Be2SrRb2F8 [No. 2]
functional: ML-HSE06
high-frequency dielectric constant: 2.0

LaCGeO5 [No. 2]
functional: ML-r2SCAN+U and HSE06
high-frequency dielectric constant: 3.4

PbAs2O6 [Pmmn]
functional: ML-r2SCAN
high-frequency dielectric constant: 3.9

CaHfSe3 [P-1]
functional: ML-r2SCAN
r2SCAN electronic dielectric constant: 7.7

RbAgTeSe [No. 24]
functional: ML-r2SCAN
r2SCAN electronic dielectric constant: 7.2

Cs2AgI3 [Pnma]
functional: ML-r2SCAN and r2SCAN+rVV10
high-frequency dielectric constant: 3.4

LaCoC6N6 [No. 194]
functional: ML-HSE06
high-frequency dielectric constant: 2.5

LaMn7Si4Sn4O24 [No. 1]
functional: ML-HSE06
high-frequency dielectric constant: 3.6

C26H29NO6 [No. 1]
functional: ML-r2SCAN
r2SCAN electronic dielectric constant: 2.7

Na3YP2O8 [No. 15]
functional: ML-r2SCAN
high-frequency dielectric constant: 2.6

BiIr3S6 [P-31c]
functional: ML-r2SCAN
r2SCAN electronic dielectric constant: 16

GaK3O3 [No. 12]
functional: ML-HSE06
high-frequency dielectric constant: 2.6

Cd2GaSbN4 [Pmn21]
functional: ML-r2SCAN
r2SCAN electronic dielectric constant: 7.5

PdFeF6 [No. 148]
functional: ML-HSE06
high-frequency dielectric constant: 3.4

SrRb4F6 [No. 167]
functional: ML-r2SCAN
r2SCAN electronic dielectric constant: 2.0

Mn2Si2As4Os [No. 216]
functional: ML-HSEsol
high-frequency dielectric constant: 18